Estimates, from a fitted model

For each compound: ML-estimated elastic constant C13 [GPa]; ML-estimated formation enthalpy per atom [eV/atom]; ML-estimated mean atomic volume [Å³ per atom]
Be2Al3Ag3S8: 60 -0.98 19.04
BO28Sr10V6Y: 51 -3.10 14.63
La1.71Sr0.29CuO4: 99 -2.87 13.36
Ni4Cu21: 117 -0.01 11.65
B2Fe3GeHf: 117 -0.49 11.06
C2CaCuO6: 55 -1.88 10.84
tetragonal Ag5KSe3 [P4/nbm, tetragonal]: 33.4 -0.36 23.1
NaO2Sm: 38.0 -3.03 14.69
Mg0.99Mn0.01O2H2: 8.3 -1.92 8.19
Ca0.99Mn0.01O2H2: 8.1 -2.04 10.84
CdSe0.92Te0.08: 40.1 -0.71 28.4
Be4K6MgO12Ti2: 46.0 -2.72 13.36
GeSb3: 27.2 -0.01 27.4
GeO: 10.7 -1.41 15.04
GaNbS4: 19.6 -0.95 22.6
hexagonal KLiO4Se [P6_3, hexagonal]: 19.8 -1.66 15.47